# Values estimated by a neural network for real and hypothetical materials (not first-principles results)

ML-r2SCAN+rVV10 run on amorphous Ti87Ta13 oxide (remark: a learned potential made the glass) finished: ρ = 4.61 g/cc